| crystal | symmetry | method | conduction-band effective mass along c [m_e] |
|---|---|---|---|
| Cs$_{2}$AgBi | Cmcm, No. 63 | ML-r2SCAN+rVV10 | 0.263 |